Machine-learning estimates, not calculations

Within surrogate r²SCAN+rVV10, NiAl(110) on OsO2(110) (rutile structure) (remark: this method has passed no lab check, and failed one on pairs that react) is found to have an interfacial cleavage energy of 2.5 J m⁻².
Within surrogate r²SCAN+rVV10, a LiPb(01-12)/platinum digermanide (010) stack is found to have a work of separation (WoS) of 1.3 J m⁻².
Fe(110) on Ta2C(01−12) (anti-CdI2 structure) was studied in surrogate r²SCAN+rVV10 (remark: this method has passed no lab check, and failed one on pairs that react), where its interfacial cleavage energy equals 4.2 J m⁻².
Within surrogate r²SCAN+rVV10, Mg(0001) on TiSi2(111) (C54 structure) (remark: this method has passed no lab check, and failed one on pairs that react) is found to have an interfacial cleavage energy of 1.5 J m⁻².
Within surrogate r²SCAN+rVV10, a zirconium(0001)/Nb5Ge3(101) stack is found to have a work of separation (WoS) of 3.8 J m⁻².
a Pd3S(001)/HoHg(110) stack was studied in surrogate r²SCAN+rVV10, where its work of separation (WoS) equals 3.4 J m⁻².
Within surrogate r²SCAN+rVV10, a Ti2GaN(0001)/VIr3(111) stack is found to have a work of separation (WoS) of 5.8 J m⁻².
Within surrogate r²SCAN+rVV10, R-3m CuInO2(01-12) on Fm-3m Mg2Si(110) is found to have a work of separation (WoS) of 1.4 J m⁻².
P-421c Pd4Se(001) on Pnma CaTiO3(010) was studied in surrogate r²SCAN+rVV10 (remark: this method failed a lab check: work of separation), where its work of separation (WoS) equals 1.7 J m⁻².
Within surrogate r²SCAN+rVV10, a Co2MnGa(110)/ScRh3(110) stack is found to have a work of separation (WoS) of 4.4 J m⁻².
Within surrogate r²SCAN+rVV10, a Hf3Ge2(111)/rhodium(110) stack is found to have a work of separation (WoS) of 5.4 J m⁻².
a MgAg(100)/nickel disilicide (111) stack was studied in surrogate r²SCAN+rVV10, where its work of separation (WoS) equals 2 J m⁻².